# Output of a DFT surrogate for known or invented materials (not calculations)

- amorphous La58Zr39Ge3 oxide: ML-r2SCAN with HSE06's shift (remark: a learned potential made the glass; this method failed a lab check) predicted optical band gap E_g from the Tauc plot 5.19 eV
- amorphous tantalum sodium aluminum oxide (Ta₀.₈₁Na₀.₁₂Al₀.₀₇O₂.₁₉): ML-r2SCAN with HSE06's shift (remark: a learned potential made the glass; this method failed a lab check) predicted optical band gap E_g from the Tauc plot 4.71 eV
- amorphous SiCaON (30.8 at.% Si, 7.7 at.% Ca, 46.2 at.% O and 15.4 at.% N): ML-r2SCAN with HSE06's shift (remark: a learned potential made the glass; this method failed a lab check) predicted optical band gap E_g from the Tauc plot 5.63 eV
- amorphous TaSiYBON (18.4 at.% Ta, 8.9 at.% Si, 4.3 at.% Y, 1.3 at.% B, 57.1 at.% O and 10.1 at.% N): ML-r2SCAN with HSE06's shift (remark: a learned potential made the glass; this method failed a lab check) predicted optical band gap E_g from the Tauc plot 4.09 eV
- amorphous Si40Se42S18: ML-r2SCAN with HSE06's shift (remark: a learned potential made the glass; this method failed a lab check) predicted optical band gap E_g from the Tauc plot 2.53 eV
- amorphous Al64Co36 oxynitride with 18% N: ML-r2SCAN with HSE06's shift (remark: a learned potential made the glass; this method failed a lab check) predicted optical band gap E_g from the Tauc plot 3.97 eV
- amorphous Al50La25Si25 oxide: ML-r2SCAN with HSE06's shift (remark: a learned potential made the glass; this method failed a lab check) predicted optical band gap E_g from the Tauc plot 6.36 eV
- amorphous Ni oxide: ML-r2SCAN with HSE06's shift (remark: a learned potential made the glass; this method failed a lab check) predicted optical band gap E_g from the Tauc plot 4.15 eV
- amorphous Zr53Cu26Si21 oxynitride with 28% N: ML-r2SCAN with HSE06's shift (remark: a learned potential made the glass; this method failed a lab check) predicted optical band gap E_g from the Tauc plot 3.50 eV
- amorphous tin hafnium aluminum oxide (Sn₀.₃₈Hf₀.₃₇Al₀.₂₅O₁.₈₇₅): ML-r2SCAN with HSE06's shift (remark: a learned potential made the glass; this method failed a lab check) predicted optical band gap E_g from the Tauc plot 3.85 eV
- amorphous Ge-Se-As (29 at.% Se and 18 at.% As, balance Ge): ML-r2SCAN with HSE06's shift (remark: a learned potential made the glass; this method failed a lab check) predicted optical band gap E_g from the Tauc plot 0.55 eV
- amorphous P28As16In40Te16: ML-r2SCAN with HSE06's shift (remark: a learned potential made the glass; this method failed a lab check) predicted optical band gap E_g from the Tauc plot 0.77 eV
- amorphous Zr83Ti12Ba5 oxide: ML-r2SCAN with HSE06's shift (remark: a learned potential made the glass; this method failed a lab check) predicted optical band gap E_g from the Tauc plot 4.58 eV
- amorphous Zr58Hf27Fe15 oxide: ML-r2SCAN with HSE06's shift (remark: a learned potential made the glass; this method failed a lab check) predicted optical band gap E_g from the Tauc plot 4.55 eV
- amorphous Ge-La (33 at.% La, balance Ge): ML-r2SCAN with HSE06's shift (remark: a learned potential made the glass; this method failed a lab check) predicted optical band gap E_g from the Tauc plot 1.75 eV
- amorphous Sb20S55Te25: ML-r2SCAN with HSE06's shift (remark: a learned potential made the glass; this method failed a lab check) predicted optical band gap E_g from the Tauc plot 1.01 eV